Estimates for ideal, clean interfaces

Co2Si (100) deposited on Pt (111) | estimated r2SCAN+rVV10 | work of separation (WoS): 4.19 J m⁻²